Neither calculated nor measured, every value below is a machine-learned model's estimate of what the named method would find. Some random noise has been added.

What does ML-estimated r2SCAN give for the interfacial segregation energy of antimony occupying one Si site in the interfacial region of amorphous hafnium titanate/silicon(100) (remark: an idealized interface; a learned potential made the glass)? about -0.3 eV.
The value we adopt for the ML-estimated r2SCAN segregation energy (energy change on moving the dopant from inside the semiconductor to its most stable interface site) of one gallium atom in place of a host Ge atom at the interface between beryllium and germanium(110) (remark: an idealized interface) is -0.4 eV.
The ML-estimated r2SCAN functional places the interfacial segregation energy (energy at the preferred interface site, taking the semiconductor interior as zero) for carbon at an interstitial site at the interface of rhodium silicide on germanium(110) (remark: an idealized interface) at about -1.79 eV.
Our ML-estimated r2SCAN estimate of the bulk-to-interface transfer energy (dopant energy at the best interface site minus that in the semiconductor) for a single bismuth atom replacing Si at the plane of contact between calcium and silicon(110) (remark: an idealized interface) is about -1.8 eV.
Estimated dopant segregation energy for the yttrium/germanium(100) interface with an extra scandium atom between lattice sites (remark: an idealized interface) (ML-estimated r2SCAN): -2.08 eV.
Based on ML-estimated r2SCAN, the energy of segregation (dopant at the optimal interface site minus dopant in the semiconductor) for an interstitial manganese atom placed at the V3Ge-on-SiGe(100) interface (remark: an idealized interface) is estimated at -2.97 eV.
